Estimates for ideal, clean interfaces

| crystal | theory | remark | W_sep [J/m^2] |
|---|---|---|---|
| film of tetragonal Nb₃Si (100) on orthorhombic ScGe (001) | ML-estimated r2SCAN+rVV10 | - | 2.8 |
| film of tetragonal TiAlN₂ (001) [rock salt (100)] on rhombohedral B₁₃C₂ (0001) | ML-estimated r2SCAN+rVV10 | - | 2.88 |
| film of cubic MgAg (100) on cubic Nb₃Pt (100) | ML-estimated r2SCAN+rVV10 | - | 2.88 |
| film of rock-salt PaAs (100) on sulvanite-type Cu₃VSe₄ (100) | ML-estimated r2SCAN+rVV10 | this method failed a lab check: work of separation | 1.13 |
| Fm-3m ScSb(100) on P63mc CdS(10-10) | ML-estimated r2SCAN+rVV10 | this method failed a lab check: work of separation | 0.66 |
| film of hexagonal Dy (0001) on monoclinic Ta₂O₅ (100) | ML-estimated r2SCAN+rVV10 | this method failed a lab check: work of separation | 2.61 |
| film of cubic BaO (100) on cubic SrF₂ (110) | ML-estimated r2SCAN+rVV10 | - | 0.92 |
| film of cubic LuMg (111) on cubic TaIr₃ (111) | ML-estimated r2SCAN+rVV10 | - | 3.95 |
| film of cubic Ir (111) on cubic GeTe (111) | ML-estimated r2SCAN+rVV10 | this method failed a lab check: work of separation | 2.09 |
| film of β′-NbRu (101) on cubic FeSi (100) | ML-estimated r2SCAN+rVV10 | this method failed a lab check: work of separation | 4.88 |
| film of orthorhombic TaVO₅ (100) on trigonal CaMg₂Sb₂ (101̄1) | ML-estimated r2SCAN+rVV10 | - | 0.5 |
| film of cubic CoAl (110) on orthorhombic Zr₃AlN (010) | ML-estimated r2SCAN+rVV10 | - | 4 |
| film of trigonal ZrS₂ (0001) on orthorhombic Rb₂ZnCl₄ (001) | ML-estimated r2SCAN+rVV10 | - | 0.21 |
| Pbcn W2C(111) on P42/mnm IrO2(100) | ML-estimated r2SCAN+rVV10 | - | 4.38 |
| Fm-3m LaN(100) on F-43m InP(100) | ML-estimated r2SCAN+rVV10 | - | 1.23 |
| film of tetragonal W₅Si₃ (101) on monoclinic Pd₇Se₂ (100) | ML-estimated r2SCAN+rVV10 | - | 3.76 |
| film of hexagonal Ti₂InN (0001) on tetragonal WSi₂ (101) | ML-estimated r2SCAN+rVV10 | - | 4.43 |
| film of AlB2-type YSi₂ (112̄0) on tetragonal HfO₂ (100) | ML-estimated r2SCAN+rVV10 | this method failed a lab check: work of separation | 1.33 |
| film of orthorhombic PdGe (111) on trigonal TiTe₂ (0001) | ML-estimated r2SCAN+rVV10 | - | 1.01 |
| film of Rh (001) on B-terminated aluminium diboride-type VB₂ (0001) | ML-estimated r2SCAN+rVV10 | this method has passed no lab check, and failed one on pairs that react | 5.28 |
| P4/mmm MnGa(001) on Im-3m Na(100) | ML-estimated r2SCAN+rVV10 | - | 1.29 |
| film of orthorhombic Nb₃B₄ (001) on cubic LaSb (100) | ML-estimated r2SCAN+rVV10 | - | 2.77 |
| film of cubic HfB₁₂ (100) on tetragonal CaHCl (001) | ML-estimated r2SCAN+rVV10 | this method failed a lab check: work of separation | 0.57 |
| film of bcc Li (100) on tetragonal Mo₃B₂ (201) | ML-estimated r2SCAN+rVV10 | - | 2.44 |
| film of orthorhombic Sr₂Ge (001) on tetragonal Rb₂HgO₂ (101) | ML-estimated r2SCAN+rVV10 | - | 0.84 |
| film of cubic YPt₃ (100) on triclinic HfZrO₄ (001) [baddeleyite (001)] | ML-estimated r2SCAN+rVV10 | this method failed a lab check: work of separation | 1.65 |
| film of orthorhombic RuB₂ (001) on TiSi₂ (001) (Fddd) | ML-estimated r2SCAN+rVV10 | - | 3.97 |
| film of cubic V₃Sb (100) on trigonal CaIr₂P₂ (101̄0) | ML-estimated r2SCAN+rVV10 | this method failed a lab check: work of separation | 2.91 |
| Im-3m V(110) on P3221 SiO2(01-11) | ML-estimated r2SCAN+rVV10 | this method failed a lab check: work of separation | 2.91 |
| film of TiSi₂ (111) (Fddd) on tetragonal TaTe₄ (100) | ML-estimated r2SCAN+rVV10 | - | 0.61 |
| film of monoclinic Ni₅Ge₃ (100) on CrB-type NiB (010) | ML-estimated r2SCAN+rVV10 | - | 3.54 |
| P4/mbm Mo3B2(201) on I4/mmm Bi2O2Se(103) | ML-estimated r2SCAN+rVV10 | this method failed a lab check: work of separation | 1.94 |